Estimates for ideal, clean interfaces

## trigonal La2O3(0001) on top of trigonal SrGeTeO6(11-20)
ML-r²SCAN+rVV10 results
work of separation: 1.68 J/m^2